## MgBe3S4 (R3m), Vac_Mg migration, ion charge: 2, path: the easiest
ML-r²SCAN on a learned potential's paths results
migration barrier: 0.87 eV

## ScRhO3 (Pnma), Vac_Sc migration, ion charge: 3, path: the easiest
ML-r²SCAN on a learned potential's paths results
migration barrier: 2.19 eV